Please note that all values here are machine-learned estimates of the indicated method's results, not actual calculations or measurements. Some random noise has been added.

Applied to a substitutional Bi atom at the boundary between Si(111) and a film of CuZn (relaxed from COD 9008814) (remark: an idealized interface), estimated r2SCAN gives the energy of segregation (dopant at the optimal interface site minus dopant in the semiconductor) as about -1.41 eV.
The table lists the estimated r2SCAN dopant segregation energy (best interface site relative to the semiconductor interior, negative if the interface is preferred) for Be on a host lattice site in the interfacial region of NiSi2 (fluorite type)/Si(110) (remark: an idealized interface) as about -2.63 eV.
Estimated segregation energy per atom (most stable interface position minus a position inside the semiconductor) for Mo3Ge on Si(001) with Te occupying one Si site at the interface (remark: an idealized interface) (estimated r2SCAN): about -2.40 eV.
As for Ta2AlC (MAX phase) on Si(001) with Zn at an interstitial site at the interface (remark: an idealized interface), the interface segregation energy with estimated r2SCAN comes out at about -1.72 eV.
The table lists the estimated r2SCAN segregation energy (dopant energy at the best interface site minus that inside the semiconductor) for Sb on SiGe(110) with a single N interstitial at the interface (remark: an idealized interface) as -0.75 eV.
The segregation energy that estimated r2SCAN assigns to a single Li interstitial at the IrGa/SiGe(110) interface (remark: an idealized interface) is -1.4 eV.
Checked the estimated r2SCAN minimum segregation energy (interface minus semiconductor interior, at the most favourable site) for the Ta2B/Si(111) heterointerface hosting the Na_i defect (remark: an idealized interface) and got -1.8 eV.
Estimated r2SCAN predicts the segregation energy (final minus initial energy as the dopant leaves the semiconductor interior for the best interface site) for Zn occupying one Ge site located at the Ge(111)/ZrRu boundary (remark: an idealized interface) to be -0.79 eV.
Estimated r2SCAN interface segregation energy (referenced to the dopant inside the semiconductor, negative if the best interface site attracts it) for one Cu atom in an interstitial position in the interfacial region of ZrGe2/SiGe(001) (remark: an idealized interface): about -1.5 eV.
At the estimated r2SCAN level, the segregation energy per atom (most stable interface position minus a position inside the semiconductor) for an extra Cl atom between lattice sites where MoSi2 meets Ge(001) (remark: an idealized interface) is -2.8 eV.
The entry for an interstitial Ta atom at an interface site in the Pd/Ge(001) stack (remark: an idealized interface) records the estimated r2SCAN segregation energy per atom (most stable interface position minus a position inside the semiconductor) as about -2.77 eV.
The estimated r2SCAN prediction for the solute segregation energy (energy with the dopant at its preferred interface site less that with it in the semiconductor) of Mn at an interstitial site sitting between the amorphous AlO1.29N0.14 film and the Si(001) surface (remark: an idealized interface; a learned potential made the glass) is about -0.25 eV.
The interfacial segregation energy (energy at the preferred interface site, taking the semiconductor interior as zero) for the CaSi/Ge(110) interface with B on a host lattice site (remark: an idealized interface), according to estimated r2SCAN, is 0.0 eV.
In this work, the solute segregation energy (energy with the dopant at its preferred interface site less that with it in the semiconductor) for N on the Si sublattice at the Hf4CuSi4/Si(110) interface (remark: an idealized interface) at the estimated r2SCAN level is -3.1 eV.
Within estimated r2SCAN, the interface segregation energy for a single S interstitial at the Si(001) face beneath a layer of Pt5Ga3 (relaxed from COD 1523253) (remark: an idealized interface) comes to -2.46 eV.
In the case of the Mn_i defect at the plane of contact between ScPd2Ga and Ge(001) (remark: an idealized interface), the interfacial dopant segregation energy from estimated r2SCAN is -2.8 eV.
